Surrogate-model predictions

surrogate r2SCAN+rVV10 gives cubic La(111) on orthorhombic NiGe(001) a separation work of 2.87 J m-2. surrogate r2SCAN+rVV10 predicts that B2 NdZn(110) on orthorhombic K2SO4(100) (remark: this method failed a lab check: work of separation) has a separation work of 0.55 J m-2. surrogate r2SCAN+rVV10 gives rhombohedral Cs2O(0001) on orthorhombic PbO(100) a separation work of 0.28 J m-2. surrogate r2SCAN+rVV10 predicts that TiN(001) on MoO2(100) (tugarinovite structure) (remark: this method has passed no lab check, and failed one on pairs that react) has an ideal work of separation (W_sep) of 2.07 J m-2. surrogate r2SCAN+rVV10 gives CaF2-type NiSi2(110) on body-centered cubic W(110) a separation work of 4.45 J m-2. surrogate r2SCAN+rVV10 predicts that the rock salt-structured TiN(110)/Al(111) interface (remark: this method has passed no lab check, and failed one on pairs that react) has an ideal work of separation (W_sep) of 2.82 J m-2. surrogate r2SCAN+rVV10 predicts that B32 LiGa(111) on cubic AuZn(111) has a separation work of 2.21 J m-2. surrogate r2SCAN+rVV10 predicts that tetragonal Nb4O5(100) on cubic Co2MnSi(110) has a separation work of 3.21 J m-2. surrogate r2SCAN+rVV10 gives rhombohedral NdAlO3(10-11) on orthorhombic BaI2(001) a separation work of 0.78 J m-2. surrogate r2SCAN+rVV10 gives Pm-3m YPt3(100) on Fm-3m ScAs(100) a separation work of 2.72 J m-2. surrogate r2SCAN+rVV10 gives cubic Nb3Ge(110) on cubic BaNbO3(110) a separation work of 2.11 J m-2. surrogate r2SCAN+rVV10 predicts that monoclinic ZrTe3(001) on trigonal CaI2(0001) (remark: this method failed a lab check: work of separation) has a separation work of 0.2 J m-2. surrogate r2SCAN+rVV10 predicts that the B-terminated aluminium diboride-structured ScB2(0001)/Ba(110) interface (remark: this method has passed no lab check, and failed one on pairs that react) has an ideal work of separation (W_sep) of 3.11 J m-2. surrogate r2SCAN+rVV10 predicts that the B-terminated aluminium diboride-structured ScB2(0001)/V(110) interface (remark: this method has passed no lab check, and failed one on pairs that react) has an ideal work of separation (W_sep) of 6.99 J m-2. surrogate r2SCAN+rVV10 gives orthorhombic BaPd(010) on MgCu2-type YNi2(100) a separation work of 1.59 J m-2. surrogate r2SCAN+rVV10 predicts that tetragonal ZrSiSe(001) on cubic NaF(100) (remark: this method failed a lab check: work of separation) has a separation work of 0.28 J m-2. surrogate r2SCAN+rVV10 gives 3C-Ag(111) on cubic HfO2(110) (remark: this method failed a lab check: work of separation) a separation work of 0.87 J m-2. surrogate r2SCAN+rVV10 gives tetragonal TiAl3(001) on α-Bi2Ti4O11(100) (remark: this method failed a lab check: work of separation) a separation work of 1.19 J m-2. surrogate r2SCAN+rVV10 predicts that Fdd2 Ba3P4(110) on I-42m Cu2ZnSiTe4(001) has a separation work of 0.71 J m-2. surrogate r2SCAN+rVV10 predicts that the Co2Si-structured Ni2Si(100)/Cu3Au(111) interface (remark: this method has passed no lab check, and failed one on pairs that react) has an ideal work of separation (W_sep) of 3 J m-2. surrogate r2SCAN+rVV10 gives hexagonal ScB2(0001) on rhombohedral MgPSe3(0001) (remark: this method failed a lab check: work of separation) a separation work of 2.66 J m-2. surrogate r2SCAN+rVV10 predicts that cubic ZrB12(111) on trigonal MgBe2N2(0001) (remark: this method failed a lab check: work of separation) has a separation work of 1.69 J m-2. surrogate r2SCAN+rVV10 gives orthorhombic CoB(210) on tetragonal Pb2ZrTiO6(110) [perovskite (100)] (remark: this method failed a lab check: work of separation) a separation work of 1.45 J m-2. surrogate r2SCAN+rVV10 gives monoclinic MoO2(010) on cubic V3Si(100) a separation work of 3.08 J m-2. surrogate r2SCAN+rVV10 gives hexagonal ZrB2(11-20) on fcc Cu(111) a separation work of 3.6 J m-2. surrogate r2SCAN+rVV10 predicts that P63/mmc Ho(0001) on P63/mmc Sc2O2S(0001) (remark: this method failed a lab check: work of separation) has a separation work of 2.14 J m-2. surrogate r2SCAN+rVV10 predicts that hexagonal ZrNi3(0001) on 1T-PtTe2(0001) has a separation work of 1.99 J m-2. surrogate r2SCAN+rVV10 gives cubic ScPt3(100) on tetragonal BaMoO4(001) (remark: this method failed a lab check: work of separation) a separation work of 1.38 J m-2. surrogate r2SCAN+rVV10 gives pyrochlore Bi2Ru2O7(100) on L12 Ni3Si(100) a separation work of 2.49 J m-2. surrogate r2SCAN+rVV10 gives Fm-3m TiC(100) on Cmcm HfSi2(010) a separation work of 2.57 J m-2. surrogate r2SCAN+rVV10 predicts that P63/mmc NbSe2(0001) on Pnma Ni2Si(100) has a separation work of 1.7 J m-2. surrogate r2SCAN+rVV10 predicts that orthorhombic BeSiN2(010) on tetragonal SrMoO4(101) has a separation work of 1.25 J m-2.